Within ML-r2SCAN, Ru₂TaSb [Cmcm] is found to have a reflectance (λ = 633 nm) of 53.7 %.
CaMg8Cu4 [I4/mmm] was studied in ML-r2SCAN, where its interband imaginary permittivity ε″ at 2 eV equals 9.2.
Within ML-r2SCAN, Pd₅NiMn₂ [I4/mmm] is found to have a resistivity–mean free path product (ρλ) of 9.8 ×10⁻¹⁶ Ω m².
Sc₂HgS₄ [Pc] was studied in ML-r2SCAN+rVV10 and r2SCAN, where its electron polaron coupling constant α equals 1.38.
Within ML-r2SCAN+rVV10, HfLa₃K₃Se₈ [R3̄m] is found to have a predicted E_g (direct) of 2.11 eV.
V3MnZn2 [P4mm] was studied in ML-r2SCAN, where its interband imaginary permittivity ε″ at 3 eV equals 22.3.
Pt₂In₆Al₄Mg₃La₃ [P6̄m2] was studied in ML-r2SCAN, where its −ε_1/ε_2 at 633 nm equals 0.14.
Within ML-r2SCAN+rVV10, MgCa₂BaO [P4/mbm] is found to have a reflectance (λ = 650 nm) of 36.7 %.